{"compound": "BaOs2Ga2C", "space_group": "P4/mmm", "method": "ML-r²SCAN", "atomization energy per atom [eV/atom]": 5.47}
{"compound": "Sr3GeTe4", "space_group": "Pmn21", "method": "ML-r²SCAN+rVV10", "atomization energy per atom [eV/atom]": 4.00}
{"compound": "Sr5Ni3Ge2O12", "space_group": "Pca21", "method": "ML-r²SCAN", "atomization energy per atom [eV/atom]": 5.25}
{"compound": "Ti2CrIn", "space_group": "P4/mmm", "method": "ML-r²SCAN", "atomization energy per atom [eV/atom]": 3.97}
{"compound": "Hf3Zr4Ti4Nb3C4", "space_group": "I4/mmm", "method": "ML-r²SCAN", "atomization energy per atom [eV/atom]": 6.62}
{"compound": "AlRhO4", "space_group": "P-1", "method": "ML-r²SCAN+rVV10", "atomization energy per atom [eV/atom]": 5.35}
{"compound": "Ca2Cu7Al", "space_group": "P-4m2", "method": "ML-r²SCAN", "atomization energy per atom [eV/atom]": 3.59}
{"compound": "V2Pd9Al", "space_group": "C2/m", "method": "ML-r²SCAN", "atomization energy per atom [eV/atom]": 4.56}
{"compound": "W3MoSe6S2", "space_group": "P3m1", "method": "ML-r²SCAN", "atomization energy per atom [eV/atom]": 4.91}
{"compound": "Ba8IrPdCr2", "space_group": "P2/m", "method": "ML-r²SCAN", "atomization energy per atom [eV/atom]": 3.00}
{"compound": "Mn2Cr5(PO4)6", "space_group": "P-1", "method": "ML-r²SCAN+rVV10", "atomization energy per atom [eV/atom]": 5.62}
{"compound": "Zr3Ti3B2P10", "space_group": "P-6c2", "method": "ML-r²SCAN", "atomization energy per atom [eV/atom]": 5.27}